Machine-learning estimates, not calculations

Pnma GdGaO3(001) on P-4m2 Si3Ge(112) [diamond structure (110)] | ML-predicted r2SCAN+rVV10 | work of separation per unit area: 2.09 J m-2